Surrogate-model predictions

Within ML-estimated r2SCAN+rVV10, trigonal SiO2(01-11) with a cubic BaZrO3(110) overlayer is found to have a work of separation of 2.5 J/m².
P-6m2 WC(11-20) on R-3m Sr3V2O8(0001) was studied in ML-estimated r2SCAN+rVV10 (remark: this method failed a lab check: work of separation), where its work of separation equals 1.9 J/m².
the Pb(001)/Sn-terminated 211 MAX-type Ti2SnC(0001) interface was studied in ML-estimated r2SCAN+rVV10 (remark: this method has passed no lab check, and failed one on pairs that react), where its work of separation equals 1.1 J/m².
Within ML-estimated r2SCAN+rVV10, hexagonal SrAg5(0001) with a hexagonal Ru(0001) overlayer is found to have a work of separation of 2.9 J/m².
tetragonal SnO(001) with an α-Pt2Si(112) overlayer was studied in ML-estimated r2SCAN+rVV10 (remark: this method failed a lab check: work of separation), where its work of separation equals 1.3 J/m².
Within ML-estimated r2SCAN+rVV10, the NiAl(110)/SiC(110) (zinc blende type) interface (remark: this method failed its lab check) is found to have a work of separation of 2.8 J/m².
Within ML-estimated r2SCAN+rVV10, orthorhombic P(010) with a body-centered tetragonal In(101) overlayer (remark: this method failed a lab check: work of separation) is found to have a work of separation of 0.5 J/m².
Within ML-estimated r2SCAN+rVV10, Pnma Ni3B(001) on I41md NbP(001) is found to have a work of separation of 4.8 J/m².
Within ML-estimated r2SCAN+rVV10, cubic YSe(100) with a tetragonal Mn2Au(110) overlayer is found to have a work of separation of 1.4 J/m².
P42/mnm MoO2(101) on P-6m2 LiPd(0001) was studied in ML-estimated r2SCAN+rVV10, where its work of separation equals 2.8 J/m².
β-Mo2N(001) with a hexagonal Sr(0001) overlayer was studied in ML-estimated r2SCAN+rVV10, where its work of separation equals 1.8 J/m².
Within ML-estimated r2SCAN+rVV10, spinel MgIn2S4(100) with a bcc Cr(100) overlayer (remark: this method failed a lab check: work of separation) is found to have a work of separation of 2 J/m².